Machine-learning estimates, not calculations

{"formula": "HfO2", "sg": "Pca21", "case": "W on Hf's site next to Zr on Hf's site", "xc": "ML-predicted HSE06", "Eb (energy cost of separating the pair) for W_Hf⁵⁻ + Zr_Hf¹⁻ ⇌ (W_Hf–Zr_Hf)⁶⁻ [eV]": -0.04}
{"formula": "α-Al₂O₃", "case": "complex of a Zn atom occupying an Al lattice site and a Re atom occupying an Al lattice site", "xc": "surrogate HSE06", "Eb (energy cost of separating the pair) for Re_Al²⁺ + Zn_Al¹⁻ ⇌ (Re_Al–Zn_Al)¹⁺ [eV]": 1.04}
{"formula": "3C-SiC", "case": "complex of a Sc atom occupying a Si lattice site and a Ge atom occupying a Si lattice site", "xc": "estimated HSE06", "Eb (energy cost of separating the pair) for Ge_Si⁰ + Sc_Si¹⁻ ⇌ (Ge_Si–Sc_Si)¹⁻ [eV]": -0.07}
{"formula": "zinc-blende GaAs", "sg": "F-43m", "case": "B on Ga's site next to interstitial Na", "xc": "ML-HSE06", "Eb (energy cost of separating the pair) for EF at the CBM [eV]": -0.09}
{"formula": "wurtzite AlN", "case": "complex of Cl at an interstitial site and a Mg atom occupying an Al lattice site", "xc": "surrogate HSE06", "Eb (energy cost of separating the pair) for Mg_Al¹⁻ + Clᵢ⁰ ⇌ (Mg_Al–Clᵢ)¹⁻ [eV]": 0.55}